Estimates, from a fitted model

For each compound: ML-estimated shear modulus [GPa]; ML-estimated polycrystalline bulk modulus [GPa]; ML-estimated Young's modulus [GPa]; ML-estimated enthalpy of formation ΔH_f [eV/atom]
Pt0.97Pd0.03: 64, 290, 170, 0.02
Ti2AlC0.79N0.21: 115, 150, 270, -0.82
Hf3AlCo2: 57, 150, 150, -0.48
Nd4Bi3: 29.4, 60, 76, -1.03
Si2Co2In: 83, 140, 220, -0.31
Li6Ga3Ir: 24.8, 50, 62, -0.35
Ca0.9Cd0.1Cl2: 12.1, 27, 31, -2.62
MgSi0.97Ge0.03F6: 41.3, 25, 80, -3.66
AlBCl: 27.0, 37, 67, -0.82
Li6La2H2Se2S3: 33.7, 48, 80, -1.57
CdFe3N: 82, 170, 210, -0.03
AsRhMn0.6Pt0.4: 50.0, 150, 140, -0.49
RuSi2: 114, 200, 270, -0.50
IF3: 8.9, 13, 23, -1.33
NiIrGe: 66, 220, 180, -0.30
CoB2: 136, 260, 340, -0.19
Ti2AlC0.52N0.48: 122, 150, 290, -0.97
Gd2BaAl2O7: 94, 160, 230, -3.62
Sn0.85Ge0.15 (I41/amd, No. 141): 20.6, 56, 57, -0.01
CdMgNi2P2: 48.8, 110, 130, -0.52
Ba0.42Ni4Sb8.29Sn3.71: 43.1, 76, 110, -0.27
SmRu2CN: 96, 200, 240, -0.55
Cu(HS)2: 14.6, 31, 38, -0.22
Y6ZnO10: 65, 150, 170, -3.68